# Properties predicted by machine learning for materials that may not exist (not calculations)

Crystal	Theory	Remark	ΔV_th [V]
amorphous SiO2/HfO2 with a mixed-oxide dipole layer (75% Ga, 25% Sm)	ML-r2SCAN meta-GGA	a learned potential made the glass; this method failed a lab check; the HfO2 is largely crystalline	-0.084